C2/m NbSb2(001) on Pnma CaZrO3(001), fit 2; ML-r2SCAN+rVV10 with HSE06 band edges (remark: this method failed a lab check); n-type Schottky barrier: 1.10 eV
P63/mmc Ti(10-10) on R-3m KErTe2(0001); ML-r2SCAN+rVV10 with HSE06 band edges (remark: this method failed a lab check; 4f levels left out); n-type Schottky barrier: 1.81 eV
NiAl(110) on top of tetragonal PbTiO₃(100); ML-r2SCAN+rVV10 with HSE06 band edges (remark: this method failed a lab check); n-type Schottky barrier: 0.39 eV
LiPb(112̄0) on top of Ge₂ON₂(010); ML-r2SCAN+rVV10 with HSE06 band edges (remark: this method failed a lab check); n-type Schottky barrier: 1.42 eV
P63/mmc PtSn(10-10) on P63/mmc Zr2N2S(0001); ML-r2SCAN+rVV10 with HSE06 band edges (remark: this method failed a lab check); n-type Schottky barrier: -0.03 eV
PrB₆(111) on top of SiS₂(110); ML-r2SCAN+rVV10 with HSE06 band edges (remark: this method failed a lab check; 4f levels left out); n-type Schottky barrier: 0.63 eV
Mo₅Si₃(110) on top of Y₂SiO₅(201̄); ML-r2SCAN+rVV10 with HSE06 band edges (remark: this method failed a lab check); n-type Schottky barrier: 2.23 eV
CoSi(110) on top of ScNiSb(110); ML-r2SCAN+rVV10 with HSE06 band edges (remark: this method failed a lab check); n-type Schottky barrier: 0.18 eV
Co₂MnAl(110) on top of AgTaF₆(001); ML-r2SCAN+rVV10 with HSE06 band edges (remark: this method failed a lab check); n-type Schottky barrier: 1.98 eV
V₃Sb(110) on top of trigonal GeO₂(011̄1), coincidence cell 3; ML-r2SCAN+rVV10 with HSE06 band edges (remark: this method failed a lab check); n-type Schottky barrier: 0.40 eV
LaMg₃(110) on top of Mg₂Ge(111); ML-r2SCAN+rVV10 with HSE06 band edges (remark: this method failed a lab check); n-type Schottky barrier: 0.01 eV
P21/m ZrTe3(001) on R-3 BaSnF6(11-20); ML-r2SCAN+rVV10 with HSE06 band edges (remark: this method failed a lab check); n-type Schottky barrier: 1.71 eV
Cu₃Al(001) on top of CaGeN₂(001); ML-r2SCAN+rVV10 with HSE06 band edges (remark: this method failed a lab check); n-type Schottky barrier: 2.33 eV
PdSi(011) on top of MgO(100), coincidence cell 2; ML-r2SCAN+rVV10 with HSE06 band edges (remark: this method failed a lab check); n-type Schottky barrier: 3.04 eV
HfGe₂(010) on top of RuSb₂(101); ML-r2SCAN+rVV10 with HSE06 band edges (remark: this method failed a lab check); n-type Schottky barrier: 0.25 eV
Fm-3m Rh(100) on C2/m Al2O3(100); ML-r2SCAN+rVV10 with HSE06 band edges (remark: this method failed a lab check); n-type Schottky barrier: 2.70 eV